Estimates, from a fitted model

# ML-estimated volume per atom [Å³]; ML-estimated bulk modulus K [GPa]; ML-estimated Young's modulus [GPa]
CeIn4Pd2 21.6 90 110
La9Re3PtO26 13.82 127 130
Zr6Ce14Pb 30.0 35.2 49
NiGe2PH7S8 17.01 18.7 30
BaZr2S6Pb 23.8 55 75
Nd3TiBi5 28.0 65 73
Li2CdO4 10.60 75 90
Co(OH)3 7.50 63 110